## monolayer MoTe2 on Al(111)
ML-r2SCAN+rVV10 with HSE06 band edges results
remark: this method failed a lab check
electron barrier height: 0.45 eV